formula; functional; remark; ΔE_form [eV atom⁻¹]
amorphous P59Zn16Si16Ga9 oxide; ML-r2SCAN+rVV10; a learned potential made the glass; -2.4
bismuth germanium tungsten silicon oxide glass (Bi0.45Ge0.23W0.19Si0.13O1.965); ML-r2SCAN+rVV10; a learned potential made the glass; -1.9
amorphous Zn76Al19As5 oxide; ML-r2SCAN+rVV10; a learned potential made the glass; -1.9
amorphous Si74Zr10W10Ge6 oxide; ML-r2SCAN+rVV10; a learned potential made the glass; -2.8
glassy Co-Hf-Ni (25 at.% Hf and 12 at.% Ni, balance Co); ML-DFT (r2SCAN); a learned potential made the glass; -0.1
glassy W-Zr-Ni (24 at.% Zr and 6 at.% Ni, balance W); ML-DFT (r2SCAN); a learned potential made the glass; 0.3
amorphous Ta74W19Ti7 oxide; ML-r2SCAN+rVV10; a learned potential made the glass; -2.9
(Si0.52Zr0.48)O2 glass; ML-r2SCAN+rVV10; a learned potential made the glass; -3.3
Si0.846N0.154:H glass (35 at.% H, density 1.885 g/cm³); ML-r2SCAN+rVV10; a learned potential made the glass; 0.0
amorphous Sb21Te22P9Se48; ML-r2SCAN+rVV10; a learned potential made the glass; -0.1
amorphous Si59Mo41 oxide; ML-r2SCAN+rVV10; a learned potential made the glass; -2.6
Si-Ta-O glass (cation ratio Si:Ta = 77:23); ML-r2SCAN+rVV10; a learned potential made the glass; -3.0
Se-Ge-Ga glass (30 at.% Ge and 14 at.% Ga, balance Se); ML-r2SCAN+rVV10; a learned potential made the glass; -0.3
S-Te-P-Ge glass (27 at.% Te, 18 at.% P and 2 at.% Ge, balance S); ML-r2SCAN+rVV10; a learned potential made the glass; -0.1
amorphous P11As2Se87; ML-r2SCAN+rVV10; a learned potential made the glass; 0.1
S-Sb-Ge-As glass (10 at.% Sb, 8 at.% Ge and 7 at.% As, balance S); ML-r2SCAN+rVV10; a learned potential made the glass; -0.1
amorphous Nb52Sc37Al11 oxide; ML-r2SCAN+rVV10; a learned potential made the glass; -3.2
Ge-Ga-Zn-O glass (cation ratio Ge:Ga:Zn = 78:14:8); ML-r2SCAN+rVV10; a learned potential made the glass; -1.7
amorphous Ge51Fe35Si14 oxide; ML-r2SCAN+rVV10; a learned potential made the glass; -2.0
amorphous As23P45Te32; ML-r2SCAN+rVV10; a learned potential made the glass; 0.2
Sn-Sb-Te glass (22 at.% Sb and 13 at.% Te, balance Sn); ML-r2SCAN+rVV10; a learned potential made the glass; 0.1
SiC1.022N0.152 glass (density 2.156 g/cm³); ML-r2SCAN+rVV10; a learned potential made the glass; 0.2
amorphous Ti55Y25Si20 oxide; ML-r2SCAN+rVV10; a learned potential made the glass; -3.4
amorphous Ti76La15Si9; ML-DFT (r2SCAN); a learned potential made the glass; 0.0
tantalum lanthanum germanium oxide glass (Ta0.57La0.3Ge0.13O2.135); ML-r2SCAN+rVV10; a learned potential made the glass; -3.1
amorphous Zr37Si37Fe26 oxynitride with 50% N; ML-r2SCAN+rVV10; a learned potential made the glass; -2.1
Al37.3Ca8.2O35.5N19.1 glass; ML-r2SCAN+rVV10; a learned potential made the glass; -2.5
phosphorus aluminum zirconium lanthanum oxide glass (P0.49Al0.23Zr0.19La0.09O2.085); ML-r2SCAN+rVV10; a learned potential made the glass; -3.0
amorphous Sn61Nb39 oxide; ML-r2SCAN+rVV10; a learned potential made the glass; -2.2
amorphous Si79P16Al5 oxide; ML-r2SCAN+rVV10; a learned potential made the glass; -2.9
(B0.75Al0.25)2O3 glass; ML-r2SCAN+rVV10; a learned potential made the glass; -2.7
Te-Se-Ge-In glass (26 at.% Se, 25 at.% Ge and 9 at.% In, balance Te); ML-r2SCAN+rVV10; a learned potential made the glass; -0.1